# Neural-network predictions for materials that may not exist (not calculations)

Ibam SiS2(010) on I4/mcm SrS2(001), fit 2 by ML-r²SCAN+rVV10 with HSE06 band edges → valence offset (film less substrate) -0.8 eV
Rb2S(111) (Fm-3m) on top of PtS(112) (P42/mmc) by ML-r²SCAN+rVV10 with HSE06 band edges → valence offset (film less substrate) -0.5 eV
Ti3Cd3GaAg15S18 [P-1], (01-1) surface, from the bulk band edges by ML-hybrid DFT (HSE06) → ionization energy 6.3 eV
Tb2PdSb4 [P-4m2] by ML-DFT (r2SCAN) (remark: 4f levels left out) → estimated band gap 0.0 eV
KHgSbBr6 [P312] by ML-r²SCAN+rVV10 → mean electron effective mass 0.8 m_e
CeMgRu [C2/m], (100) surface by ML-DFT (r2SCAN) → work function 3.1 eV
Fe2TeS [P4mm], at 300 K by ML-r²SCAN+rVV10 → isotopically pure lattice thermal conductivity 5 W/(m K)
Mn2CoAu [P4/mmm] by ML-DFT (r2SCAN) → formation energy -0.2 eV/atom
Ni6Ge2Zn [P-62m] by ML-DFT (r2SCAN) → bulk modulus 186 GPa
Sb [R-3m], Ge in dilute solid solution by ML-r²SCAN+rVV10 → heat of solution from its element 0.3 eV
Cr5O2(PO4)2 [P-1] by ML-r²SCAN+U → hole mass 30 m_e
YScH2O2 [I-42d] by ML-DFT (r2SCAN) → electronic permittivity 4.8
NaNiPS3 [P212121], Gd on Ni's site by ML-r²SCAN with HSE06 band edges (remark: further charges may be stable; 4f levels left out) → transition level above valence band (+1/0) 1.5 eV
ScNpO4 [P21/c] by ML-DFT (r2SCAN) → shear modulus 73 GPa
Rb3KPo2 [P-4m2] by ML-hybrid DFT (HSE06) → estimated band gap 2.1 eV
La4C9 [R3c], (20-25) surface by ML-DFT (r2SCAN) → ionization energy 3.2 eV
amorphous In-Ga-Sn-Ge-O (cation ratio In:Ga:Sn:Ge = 51:26:18:5) by ML-r²SCAN+rVV10 (remark: a learned potential made the glass) → density 6.4 g/cm³
LaCo4B4 [P42/nmc] by ML-DFT (r2SCAN) → bulk modulus 208 GPa
amorphous Lu77Al23 oxynitride with 5% N by ML-r²SCAN+rVV10 (remark: a learned potential made the glass) → Young's modulus 124 GPa
C7H6HgI2N2 [P21/c] by ML-hybrid DFT (HSE06) → estimated band gap 3.0 eV
β-Ga2O3(-201) with a WSi2 overlayer by ML-DFT (r2SCAN) → interface energy 0.3 J/m²
Au(001)/Ca-terminated CaZrO3(010) (orthorhombic perovskite structure) by ML-r²SCAN+rVV10 with HSE06 band edges → electron barrier 2.8 eV
Fe(110) on Sr2TiO4(001) (K2NiF4 structure) by ML-r²SCAN+rVV10 with HSE06 band edges → electron barrier 0.0 eV
largely disordered BeZr on an a-HfO2 substrate by ML-DFT (r2SCAN) (remark: a learned potential made the glass; this method failed a lab check) → effective work function 3.5 eV